crystal	space group	functional	remark	minimum lattice thermal conductivity [W/(m K)]
Li4Ca(BO3)2	Pnnm	ML-r2SCAN	-	1.91
Na4MnV10Se2O2	F-43m	ML-r2SCAN	probably metallic, and in good metals electrons carry most of the heat	1.02
C17H18O5	C2	ML-r2SCAN	-	0.98
YZn3Cd28Pt36Rh7	P1	ML-r2SCAN	probably metallic, and in good metals electrons carry most of the heat	0.646
Ce2S3	P-42m	ML-r2SCAN	-	0.662
ZrTeO5	Amm2	ML-r2SCAN	-	1.51
UDy2O6	C2/c	ML-r2SCAN+rVV10	-	1.05
C4H12GaAs10O2	P21/c	ML-r2SCAN+rVV10	-	0.537
ScTi2S4	C2/m	ML-r2SCAN	probably metallic, and in good metals electrons carry most of the heat	1.16
HfRhAuZn	Cmm2	ML-r2SCAN	probably metallic, and in good metals electrons carry most of the heat	0.702
Al3LiNi2	P4/mmm	ML-r2SCAN	probably metallic, and in good metals electrons carry most of the heat	1.49
LaAl3Bi2O9	Cc	ML-r2SCAN	-	1.44
Nb4PbZnC2	P-6m2	ML-r2SCAN	probably metallic, and in good metals electrons carry most of the heat	1.04
CsRhIn5	P4/mmm	ML-r2SCAN	probably metallic, and in good metals electrons carry most of the heat	0.391
Sc2Pt4AsSe	Amm2	ML-r2SCAN	probably metallic, and in good metals electrons carry most of the heat	0.648
Sc2MgNi3	R3	ML-r2SCAN	probably metallic, and in good metals electrons carry most of the heat	0.96
Ni2YO	Fm-3m	ML-r2SCAN	probably metallic, and in good metals electrons carry most of the heat	1.06
MnGa2MoO6	C2/c	ML-r2SCAN+U	-	1.42
Y2CaPt2	Immm	ML-r2SCAN	probably metallic, and in good metals electrons carry most of the heat	0.472
TmCuPd	P63/mmc	ML-r2SCAN	probably metallic, and in good metals electrons carry most of the heat	0.548
HfFe2CuGeN	Cmc21	ML-r2SCAN	probably metallic, and in good metals electrons carry most of the heat	1.11
Sr2Al2O5	P4/mmm	ML-r2SCAN	-	1.62
CeNiAl	Pmm2	ML-r2SCAN	probably metallic, and in good metals electrons carry most of the heat	0.734
CuAu2Al6	Immm	ML-r2SCAN	probably metallic, and in good metals electrons carry most of the heat	0.89